Predictions of a model fitted to DFT for known or invented materials (not first-principles results):

ML-r2SCAN+rVV10 with HSE06 band edges run on Pb2ZrTiO6(100) [perovskite (110)] covered by HfB12(110) (remark: this method failed a lab check) finished: electron Schottky barrier = 0.9 eV
ML-r2SCAN+rVV10 with HSE06 band edges run on Fm-3m Rh(100) on P63/mmc LiNbO2(0001) (remark: this method failed a lab check) finished: electron Schottky barrier = 2.2 eV
ML-r2SCAN+rVV10 with HSE06 band edges run on RuS2(100) covered by YGa2(0001) (remark: this method failed a lab check) finished: electron Schottky barrier = 0.1 eV
ML-r2SCAN+rVV10 with HSE06 band edges run on cubic C(100) covered by W2C(010) (remark: this method failed a lab check) finished: electron Schottky barrier = 4.2 eV
ML-r2SCAN+rVV10 with HSE06 band edges run on Fm-3m ZrC(100) on Ia-3 Y2O3(110) (remark: this method failed a lab check) finished: electron Schottky barrier = 2.2 eV
ML-r2SCAN+rVV10 with HSE06 band edges run on rhombohedral Al2O3(11-23) covered by PtSe2(0001), coincidence cell 2 (remark: this method failed a lab check) finished: electron Schottky barrier = 5.6 eV
ML-r2SCAN+rVV10 with HSE06 band edges run on LiI(100) covered by WC(10-10), coincidence cell 2 (remark: this method failed a lab check) finished: electron Schottky barrier = 3.9 eV
ML-r2SCAN+rVV10 with HSE06 band edges run on rhombohedral LaAlO3(11-20) covered by AuZn(100) (remark: this method failed a lab check) finished: electron Schottky barrier = 1.3 eV
ML-r2SCAN+rVV10 with HSE06 band edges run on NbBO4(110) covered by IrO2(100) (remark: this method failed a lab check) finished: electron Schottky barrier = 1.5 eV
ML-r2SCAN+rVV10 with HSE06 band edges run on Y2SiO5(11-1) covered by Ti2O(01-11) (remark: this method failed a lab check) finished: electron Schottky barrier = 1.5 eV
ML-r2SCAN+rVV10 with HSE06 band edges run on P-3m1 PtSe2(0001) on Pm-3m SrTiO3(110) (remark: this method failed a lab check) finished: electron Schottky barrier = 1.0 eV
ML-r2SCAN+rVV10 with HSE06 band edges run on ScF3(110) covered by ZrTe(10-11) (remark: this method failed a lab check) finished: electron Schottky barrier = 1.3 eV